Surrogate-model predictions

Rh3InSnSe2 [R-3m] by ML-r²SCAN+rVV10 → states at Fermi level 0.211 per eV per atom